Rough figures, taken from calculations and perturbed at random

* m-HfO2, In at a Hf site: approximate HSE06 CBM-referenced depth of ε(0/-1) 5.04 eV
* cubic Sc2O3 in Ia-3, Mg_Sc substitutional defect with substitutional Zr on the Sc site as its nearest neighbour: approximate HSE06 association energy for Mg_Sc(0) + Zr_Sc(+1) → Mg_Sc–Zr_Sc(+1) -0.06 eV
* wurtzite GaN, Be-on-Ga substitution as a nearest neighbour of an empty Ga lattice site: approximate HSE06 (remark: Be_Ga–v_Ga can rearrange into a lower defect) (-2/-3) level measured from the valence band maximum 1.7 eV
* cubic BAs in F-43m, H_i interstitial beside a Si_B substitution: approximate HSE06 pair binding energy (Si_B(+1) + H_i(-1) → Si_B–H_i(0)) 1.35 eV
* wurtzite AlN, Ge_Al-Ti_Al pair: approximate HSE06 fixed-charge binding energy (q = +1) 0.14 eV
* bulk 2H-WSe2, one Cl atom in place of a host Se atom immediately neighbouring a single W vacancy: approximate HSE06 binding energy (positive if they attract) (Fermi level at the valence band's top) 1.51 eV
* Al in Fm-3m, Mn_Al-V_Al pair, fcc: approximate r2SCAN migration energy (in all three dimensions) 0.97 eV
* 4H-SiC, nearest-neighbor pair of a missing Si atom and a C atom occupying a Si site: approximate HSE06 (remark: C_Si–v_Si can rearrange into a lower defect) E(-2/-3) − E_VBM 2.23 eV